Surrogate-model predictions

1. wurtzite ZnO [P63mc], F on O's site next to N on O's site: estimated HSE (remark: shallow levels aren't counted) charge-state transition level (+/0) referenced to the VBM 0.9 eV
2. gallium arsenide, Cl<sub>i</sub>–Si<sub>Ga</sub>: estimated HSE E<sub>b</sub> (energy released on pairing) for neutral pair from neutral constituents 1.26 eV
3. zinc telluride, diffusion of interstitial W, 1+ charge state: ML-estimated r²SCAN migration barrier 1.1 eV
4. cassiterite (tin dioxide), O<sub>Sn</sub>–Mg<sub>Sn</sub>: surrogate HSE E<sub>b</sub> (energy released on pairing) for Fermi level at the conduction band minimum 0.54 eV